# ML estimates

tetragonal Ni<sub>4</sub>Sc<sub>5</sub>Cu (P4/mmm) was studied in ML-r2SCAN, where its ω<sub>p</sub> equals 5.66 eV.
Within ML-r2SCAN, orthorhombic LuAl<sub>6</sub>Co<sub>4</sub>B<sub>16</sub> (Pmm2) is found to have an ω<sub>p</sub> of 2.74 eV.